{"formula": "Ba2 N2 Ni3", "sg": "Cmce, #64", "xc": "ML-r²SCAN, quasi-harmonic to first order", "r²SCAN orientation-averaged coefficient of linear thermal expansion at 300 K [ppm/K]": 10.3}
{"formula": "B1 Co3 Hf2 Ru2", "sg": "P6₂22, #180", "xc": "ML-DFT-r2SCAN", "αV/3 at 300 K [ppm/K]": 8.3}
{"formula": "Co2 Ga1 W1", "sg": "P4/mmm, #123", "xc": "ML-DFT-r2SCAN", "αV/3 at 300 K [ppm/K]": 9.2}
{"formula": "Dy1 Tm12", "sg": "Fm3̄m, #225", "xc": "ML-r²SCAN, quasi-harmonic to first order", "r²SCAN orientation-averaged coefficient of linear thermal expansion at 300 K [ppm/K]": 9.4}
{"formula": "Nb1 Ni4 O8", "sg": "R3̄m, #166", "xc": "ML-r²SCAN+U", "αV/3 at 300 K [ppm/K]": 6.2}
{"formula": "Ca4 Nb2 Ni2 O21 Pt2 Sn4", "sg": "I4₁/a, #88", "xc": "ML-r²SCAN, quasi-harmonic to first order", "r²SCAN orientation-averaged coefficient of linear thermal expansion at 300 K [ppm/K]": 7.9}
{"formula": "Ba1 Co2 O4", "sg": "Pnma, #62", "xc": "ML-r²SCAN, quasi-harmonic to first order", "r²SCAN orientation-averaged coefficient of linear thermal expansion at 300 K [ppm/K]": 8.4}
{"formula": "Mo2Se3S", "sg": "P3m1", "xc": "ML-r²SCAN+rVV10", "αV/3 at 300 K [ppm/K]": 7.7}
{"formula": "As1 Ba1 O3", "sg": "P2₁/c, #14", "xc": "ML-DFT-r2SCAN", "αV/3 at 300 K [ppm/K]": 13.9}
{"formula": "Co21 Cu6 W2", "sg": "Fm3̄m, #225", "xc": "ML-DFT-r2SCAN", "αV/3 at 300 K [ppm/K]": 11.6}
{"formula": "Al3 Co1 Pt2 Si2", "sg": "Fm3̄m, #225", "xc": "ML-DFT-r2SCAN", "αV/3 at 300 K [ppm/K]": 9.4}
{"formula": "S1 Se1 W1", "sg": "Cc, #9", "xc": "ML-r²SCAN+rVV10", "αV/3 at 300 K [ppm/K]": 7.1}
{"formula": "C2 Ru2 Sr1", "sg": "Fddd, #70", "xc": "ML-r²SCAN, quasi-harmonic to first order", "r²SCAN orientation-averaged coefficient of linear thermal expansion at 300 K [ppm/K]": 5.9}
{"formula": "Pd2 Zn3", "sg": "P4/m, #83", "xc": "ML-r²SCAN, quasi-harmonic to first order", "r²SCAN orientation-averaged coefficient of linear thermal expansion at 300 K [ppm/K]": 15.4}
{"formula": "B4 Mn1", "sg": "Pnnm, #58", "xc": "ML-DFT-r2SCAN", "αV/3 at 300 K [ppm/K]": 5.2}
{"formula": "Se8 W3 Zr1", "sg": "P6̄m2, #187", "xc": "ML-r²SCAN+rVV10", "αV/3 at 300 K [ppm/K]": 8.1}
{"formula": "Mn1 Si1", "sg": "P2₁3, #198", "xc": "ML-DFT-r2SCAN", "αV/3 at 300 K [ppm/K]": 9.8}
{"formula": "Zn3BN3", "sg": "R3m", "xc": "ML-DFT-r2SCAN", "αV/3 at 300 K [ppm/K]": 6.7}
{"formula": "Al1 As1 Ni1 O6", "sg": "P222₁, #17", "xc": "ML-r²SCAN, quasi-harmonic to first order", "r²SCAN orientation-averaged coefficient of linear thermal expansion at 300 K [ppm/K]": 5.5}
{"formula": "Ga1 Hf4 Ru5", "sg": "P4/mmm, #123", "xc": "ML-DFT-r2SCAN", "αV/3 at 300 K [ppm/K]": 6.8}
{"formula": "B1 H1 N1", "sg": "Cmcm, #63", "xc": "ML-r²SCAN, quasi-harmonic to first order", "r²SCAN orientation-averaged coefficient of linear thermal expansion at 300 K [ppm/K]": 12.0}
{"formula": "La8 Pt1 Zn2", "sg": "C2/m, #12", "xc": "ML-DFT-r2SCAN", "αV/3 at 300 K [ppm/K]": 12.2}
{"formula": "Ga1 Li1 Zn2", "sg": "Fm3̄m, #225", "xc": "ML-r²SCAN, quasi-harmonic to first order", "r²SCAN orientation-averaged coefficient of linear thermal expansion at 300 K [ppm/K]": 28.9}
{"formula": "PtC2", "sg": "I4/mmm", "xc": "ML-DFT-r2SCAN", "αV/3 at 300 K [ppm/K]": 5.9}